In place of calculations or measurements, all entries below give a machine-learned model's estimate of what the named method would yield. Some random noise has been added.

The ML-estimated r2SCAN data give the relaxed separation work for the Cr (110)/KCl (110) interface with 0.33 ML of Mn (remark: not checked against measurements) as about 0.7 J/m2.
Here the dopant segregation energy (positive if the dopant prefers the semiconductor interior to every interface site) for an interface between PtGe and Si (100) containing Se at a site normally held by Si (remark: an idealized interface) is given by ML-estimated r2SCAN as -1.52 eV.
The ML-estimated r2SCAN+rVV10 value of the relaxed work of adhesion for Bi (0001) deposited over 11.6 atoms/nm² of F on polar orthorhombic hafnia-structured HfO2 (110) (remark: this method failed a lab check: a work of adhesion's change between two substrates) is 1.5 J/m2.
Applied to Be on Ge's site next to interstitial Pd in diamond-cubic Ge (Fd-3m), ML-estimated HSE06 gives the pairing energy (> 0 is attractive) for neutral defects as 1.6 eV.
Within ML-estimated HSE06, the E_bind for neutral pair from neutral constituents (energy cost of separating the pair) for a pair made of Ni at the Si position and a Fe interstitial defect in zinc-blende SiGe (an ordered alloy) comes to 1.7 eV.
The short answer is that the ML-estimated HSE06 binding energy (drop in energy from two distant neutral defects to one neutral pair) for a defect pair in single-layer MoSe2 with a single C atom replacing Mo next to an adsorbed Mo atom is about 5.83 eV.
With exchange and correlation described by ML-estimated HSE06, the Eb for neutral defects (isolated defects minus complex) for a pair made of C in an interstitial position and a Sb vacancy defect in zinc-blende GaSb (F-43m, No. 216) is 3.5 eV.
Modelling a cobalt atom occupying a hafnium lattice site neighboring a molybdenum interstitial (Co(Hf)–Mo(i)) in tetragonal HfSiO4 (I41/amd) with ML-estimated HSE06, one finds that the pair binding energy (positive means attraction) for neutral defects is 8.5 eV.
In the case of interstitial Ta at an interface site in the amorphous Hf0.9Si0.1O1.45N0.36/SiGe (100) stack (remark: an idealized interface; a learned potential made the glass), the dopant segregation energy (positive if the dopant prefers the semiconductor interior to every interface site) from ML-estimated r2SCAN is -3.5 eV.
Estimated pairing energy (positive means attraction) for neutral pair from neutral constituents for the vacancy–F complex (V_Be–F_O) in bromellite (BeO) (ML-estimated HSE06): 7.6 eV.
The binding energy of the added interstitial for an interstitial Mo atom held at the vacancy-dopant cluster Al3V in α-germanium (remark: all defects neutral), according to ML-estimated HSE06, is about 2.5 eV.
For the binding energy (positive if they attract) (between neutral defects) of the Al–Zr complex (Al$_{\mathrm{Ge}}$–Zr$_{\mathrm{i}}$) in diamond-cubic germanium (Fd$\bar{3}$m, No. 227), ML-estimated HSE06 yields about 0.97 eV.
As for an interstitial O atom at the interface of SiGe (100) with an overlayer of HfGe (remark: an idealized interface), the dopant segregation energy (best interface site relative to the semiconductor interior, negative if the interface is preferred) with ML-estimated r2SCAN comes out at -1.5 eV.
The ML-estimated r2SCAN energy of segregation (dopant at the optimal interface site minus dopant in the semiconductor) for an interstitial Zr atom at the plane of contact between TiB2 and Si (111) (remark: an idealized interface) is -1.80 eV.
Estimated binding energy (positive if they attract) (between neutral defects) for Ga on Ge's site next to W on Ge's site in zinc-blende SiGe (F-43m, an ordered alloy) (ML-estimated HSE06): about 0.3 eV.
ML-estimated r2SCAN | Cu (111) on Mo2N (001) with 5.5e14 S atoms per square centimetre trapped beneath the film (remark: not checked against measurements) | separation energy per unit area (after relaxation, impurity kept on the side that minimizes the energy) | 0.9 J/m2
